Learned estimates of DFT results for known or invented materials (not simulated directly)

Within ML-r2SCAN meta-GGA, amorphous SiO₂/HfO₂ with a mixed-oxide dipole layer (75% Yb, 25% Pr) (remark: a learned potential made the glass; this method failed a lab check; the HfO2 is largely crystalline) is found to have a Vth shift of -0.36 V.

Within ML-r2SCAN meta-GGA, amorphous SiO₂/HfO₂ with a mixed-oxide dipole layer (75% Al, 25% Tm) (remark: a learned potential made the glass; this method failed a lab check; the HfO2 is largely crystalline) is found to have a Vth shift of 0.03 V.

Within ML-r2SCAN meta-GGA, amorphous SiO₂/HfO₂ with a mixed-oxide dipole layer (75% Be, 25% Po) (remark: a learned potential made the glass; this method failed a lab check; the HfO2 is largely crystalline) is found to have a Vth shift of -0.41 V.

Within ML-r2SCAN meta-GGA, amorphous SiO₂/HfO₂ with a mixed-oxide dipole layer (50% Ag, 50% U) (remark: a learned potential made the glass; this method failed a lab check; the HfO2 is largely crystalline) is found to have a Vth shift of -0.50 V.

amorphous SiO₂/HfO₂ with a mixed-oxide dipole layer (75% Ta, 25% Ba) was studied in ML-r2SCAN meta-GGA (remark: a learned potential made the glass; this method failed a lab check; the HfO2 is largely crystalline), where its Vth shift equals -0.55 V.

Within ML-r2SCAN meta-GGA, amorphous SiO₂/HfO₂ with a mixed-oxide dipole layer (50% Ga, 50% Yb) (remark: a learned potential made the glass; this method failed a lab check; the HfO2 is largely crystalline) is found to have a Vth shift of -0.07 V.

Within ML-r2SCAN meta-GGA, amorphous SiO2/HfO2 with an oxide layer of 75% Yb and 25% Eu (remark: a learned potential made the glass; this method failed a lab check; the HfO2 is largely crystalline) is found to have a Vth shift of -0.30 V.

amorphous SiO₂/HfO₂ with a mixed-oxide dipole layer (75% Na, 25% In) was studied in ML-r2SCAN meta-GGA (remark: a learned potential made the glass; this method failed a lab check; the HfO2 is largely crystalline), where its Vth shift equals -1.33 V.

amorphous SiO2/HfO2 with an oxide layer of 50% B and 50% La, at 10.9×10¹⁴ cations/cm² was studied in ML-r2SCAN meta-GGA (remark: a learned potential made the glass; this method failed a lab check; the HfO2 is largely crystalline), where its Vth shift equals -0.47 V.

amorphous SiO2/HfO2 with an oxide layer of 50% Be and 50% Lu, at 10.9×10¹⁴ cations/cm² was studied in ML-r2SCAN meta-GGA (remark: a learned potential made the glass; this method failed a lab check; the HfO2 is largely crystalline), where its Vth shift equals -0.13 V.

amorphous SiO₂/HfO₂ with a mixed-oxide dipole layer (75% Ga, 25% Nb) was studied in ML-r2SCAN meta-GGA (remark: a learned potential made the glass; this method failed a lab check; the HfO2 is largely crystalline), where its Vth shift equals 0.09 V.

amorphous SiO₂/HfO₂ with a mixed-oxide dipole layer (75% Be, 25% Ti) was studied in ML-r2SCAN meta-GGA (remark: a learned potential made the glass; this method failed a lab check; the HfO2 is largely crystalline), where its Vth shift equals 0.12 V.

Within ML-r2SCAN meta-GGA, amorphous SiO₂/HfO₂ with a mixed-oxide dipole layer (50% Ca, 50% Li) (remark: a learned potential made the glass; this method failed a lab check; the HfO2 is largely crystalline) is found to have a Vth shift of -0.87 V.

Within ML-r2SCAN meta-GGA, amorphous SiO2/HfO2 with an oxide layer of 75% In and 25% Y (remark: a learned potential made the glass; this method failed a lab check; the HfO2 is largely crystalline) is found to have a Vth shift of -0.21 V.

Within ML-r2SCAN meta-GGA, amorphous SiO₂/HfO₂ with a mixed-oxide dipole layer (75% La, 25% Ag) (remark: a learned potential made the glass; this method failed a lab check; the HfO2 is largely crystalline) is found to have a Vth shift of -0.82 V.

amorphous SiO₂/HfO₂ with a mixed-oxide dipole layer (75% Nb, 25% Bi) was studied in ML-r2SCAN meta-GGA (remark: a learned potential made the glass; this method failed a lab check; the HfO2 is largely crystalline), where its Vth shift equals -0.34 V.

Within ML-r2SCAN meta-GGA, amorphous SiO₂/HfO₂ with a mixed-oxide dipole layer (50% Ge, 50% W) (remark: a learned potential made the glass; this method failed a lab check; the HfO2 is largely crystalline) is found to have a Vth shift of -0.20 V.

amorphous SiO₂/HfO₂ with a mixed-oxide dipole layer (75% Ho, 25% Cs) was studied in ML-r2SCAN meta-GGA (remark: a learned potential made the glass; this method failed a lab check; the HfO2 is largely crystalline), where its Vth shift equals -0.70 V.

Within ML-r2SCAN meta-GGA, amorphous SiO₂/HfO₂ with a mixed-oxide dipole layer (50% Sn, 50% Sr) (remark: a learned potential made the glass; this method failed a lab check; the HfO2 is largely crystalline) is found to have a Vth shift of -0.63 V.

amorphous SiO2/HfO2 with an oxide layer of 75% Al and 25% Te was studied in ML-r2SCAN meta-GGA (remark: a learned potential made the glass; this method failed a lab check; the HfO2 is largely crystalline), where its Vth shift equals -0.07 V.

Within ML-r2SCAN meta-GGA, amorphous SiO₂/HfO₂ with a mixed-oxide dipole layer (50% Al, 50% Mg) (remark: a learned potential made the glass; this method failed a lab check; the HfO2 is largely crystalline) is found to have a Vth shift of -0.13 V.

Within ML-r2SCAN meta-GGA, amorphous SiO₂/HfO₂ with a mixed-oxide dipole layer (75% V, 25% Ga) (remark: a learned potential made the glass; this method failed a lab check; the HfO2 is largely crystalline) is found to have a Vth shift of -0.11 V.

Within ML-r2SCAN meta-GGA, amorphous SiO₂/HfO₂ with a mixed-oxide dipole layer (75% Ac, 25% Sr) (remark: a learned potential made the glass; this method failed a lab check; the HfO2 is largely crystalline) is found to have a Vth shift of -0.76 V.

Within ML-r2SCAN meta-GGA, amorphous SiO₂/HfO₂ with a mixed-oxide dipole layer (75% Eu, 25% Mo) (remark: a learned potential made the glass; this method failed a lab check; the HfO2 is largely crystalline) is found to have a Vth shift of -0.33 V.